Estimated by a model fitted to DFT

At the ML-predicted DFT-r2SCAN level, interstitial vanadium diffusion in 3C-SiC (charge state +2) shows a migration barrier of 2.8 eV.